Output of a DFT surrogate.

When Hf4CuSi4 on GaN(0001) is calculated with ML-r²SCAN with HSE06 band edges (remark: this method failed a lab check), the E_c − E_F at the interface is 0.3 eV.

When a (101)-oriented Au17Ag6Tb surface (space group Immm) is calculated with an ML model of the study of adsorption in HSE06 (starting from r²SCAN's structures), the Cl adsorption energy (HSE06) is -1.1 eV.

We ran ML-r2SCAN on a (010)-oriented PdBaO3 surface (space group C2221) and found that its γ_surf is 0.7 J/m².

When LaCaH5 (space group Pnnm) (300 K) is calculated with ML-r2SCAN, the isotopically pure κ_ph is 6 W/(m·K).

When Np2TlK3S6 (space group C2/m) is calculated with ML-r²SCAN+rVV10, the hole effective mass m_h* is 2.9 mₑ.

We ran ML-HSE06 on CoMgFrF6 (space group Imma) and found that its predicted energy band gap is 3.9 eV.

We ran an ML model of a learned potential on amorphous Al41Ti32La27 oxide and found that its mass density is 4.5 g cm⁻³.

We ran ML-r2SCAN on Ta3B4 on diamond(111) and found that its areal energy density of the interface is 3.6 J/m².

When a (10-2)-oriented CoCuP2S6 surface (space group P21/c) (from the bulk band edges) is calculated with ML-HSE06, the VBM depth below vacuum is 6.5 eV.

We ran ML-r2SCAN on melt-quenched amorphous Si22.4Al16.4Ti1.2O36N24 (remark: a learned potential made the glass) and found that its energy of formation (E_form) is -2.2 eV/atom.

When NaAg3Ir2O6 (space group C2/m) is calculated with ML-r2SCAN, the ΔH_f is -0.7 eV/atom.

We ran ML-r2SCAN on WBaN3 (space group P21/c) and found that its hole effective mass m_h* is 1.8 mₑ.

When a (110)-oriented B1 MgTe surface (from the bulk band edges) is calculated with ML-r²SCAN+rVV10, the VBM depth below vacuum is 5.1 eV.

When amorphous Co74Zr10B10P6 is calculated with ML-r2SCAN (remark: a learned potential made the glass), the mass density is 8.1 g cm⁻³.

We ran ML-HSE06 on Bi2Ba5O10 (space group Cc) and found that its predicted energy band gap is 2.8 eV.

When melt-quenched amorphous Al15.4Ti10.8Si9.7O64.1 is calculated with an ML model of a learned potential, the mass density is 3.0 g cm⁻³.

When K in Ru at 800 K is calculated with ML-r2SCAN, the grain-boundary segregation free energy ΔG_seg is -1.7 eV.

When Mg3ZnCd4As4PS3 (space group P212121) is calculated with ML-r2SCAN, the hole effective mass m_h* is 0.9 mₑ.

We ran ML-r²SCAN+rVV10 on MgK2I2Cl2 (space group I4/mmm) and found that its m_e* is 0.4 mₑ.

When H_i in Hg2MgTe3 (space group Cc) is calculated with an ML model of the study of a defect (r²SCAN+rVV10, against HSE06's band edges) (remark: further charges may be stable), the defect formation energy at mid-gap under the most favorable growth conditions is 1.5 eV.

When OsFe2MnTaGe (space group Cmc21) is calculated with ML-r²SCAN+rVV10, the predicted energy band gap is 0.0 eV.

We ran ML-r²SCAN with HSE06 band edges on Cl_O in NpRhYO6 (space group P-31c) (at the chemical potential limit most favorable to the defect) (remark: further charges may be stable) and found that its formation energy with the Fermi level at midgap is 1.9 eV.

We ran ML-r2SCAN on AgK5I4 (space group I4/mmm) and found that its bulk modulus B_0 is 12 GPa.

When Nb vacancy in Nb2O5 (space group I4/mmm) is calculated with ML-DD-RSH-CAM (remark: further charges may be stable), the (0/+) charge transition level above the VBM is 1.6 eV.